Crystal  Theory  ρ [g/cm³]
amorphous Ti50Si50 oxynitride with 10% N  an ML model of a learned potential  3.11